{"formula": "Si0.59375Ge0.40625/Si0.96875Ge0.03125 on Ge(001)", "xc": "ML-HSE06 + SOC", "remark": "this method failed a lab check", "valence band lineup (Si0.59375Ge0.40625 measured from Si0.96875Ge0.03125) [eV]": 0.17}
{"formula": "CoAl(110) deposited on LaPO4(001)", "xc": "ML-r2SCAN+rVV10 with HSE06 band edges", "φ_Bn [eV]": 3.15}